Rough figures, taken from calculations and perturbed at random

## sapphire (Al2O3), complex formed by C at the Al position and Ti at the Al position
approximate DFT-HSE06 results
remark: C_Al–Ti_Al(0) has rearranged away from the named sites
(0/2+) transition level above the valence band: 3.97 eV

## w-AlN, complex formed by Hf at the Al position and an Al monovacancy
approximate DFT-HSE06 results
remark: v_Al can rearrange into a lower defect
binding energy for (Hf_Al–V_Al)²⁻ formed from Hf_Al¹⁺ + V_Al³⁻ (positive means attraction): 2.58 eV